As3 Ge1 Mg4 in Pmm2; ML-r2SCAN; atomic volume 21.3 Å^3/atom